Machine-learning estimates, not calculations

## α-Al2O3, calcium in place of one aluminum atom beside arsenic in place of one aluminum atom
surrogate HSE06 results
neutral complex dissociation energy: 3.5 eV

## red copper oxide (Pn-3m), pair made of La substituting for Cu and vanadium at an interstitial site
estimated HSE06 results
binding energy (positive if they attract) (between neutral defects): 0.82 eV

## C (Fd-3m), one N atom in an interstitial position as a nearest neighbour of substitutional Ge on the C site
surrogate HSE06 results
association energy for Ge_C(0) + N_i(+1) → Ge_C–N_i(+1): 0.53 eV

## quartz-type GeO2, 1NN complex of the Ge_O substitutional defect with the Be interstitial
estimated HSE06 results
remark: shallow levels aren't counted
depth of the +4/+2 level below the CBM: 4.26 eV

## HfZrO4 (Pc), nearest-neighbour pair of Ge substituting for Zr and C at an interstitial site, an ordered alloy
ML-predicted HSE06 results
binding energy of the pair in charge state +2: 1.67 eV

## bulk 2H-WSe2, complex of Al substituting for W and a single Na interstitial at nearest-neighbour separation
ML-HSE06 results
binding energy (positive if they attract) (Al_W(-2) + Na_i(+1) → Al_W–Na_i(-1)): 0.9 eV

## AlAs, vacancy-mediated C_As (V_As partner) with charge 0, zinc-blende
surrogate r2SCAN results
kinetic barrier to long-range diffusion: 2.61 eV

## polar orthorhombic HfO2, nearest-neighbor pair of S replacing an O atom and a Lu atom occupying a Hf site
ML-predicted HSE06 results
binding energy of the complex formed via Lu_Hf(-1) + S_O(-2) → Lu_Hf–S_O(-3): 0.08 eV